compound, space group, theory, C11 [GPa]
CrVW2S8, Pmm2, ML-r2SCAN+rVV10, 177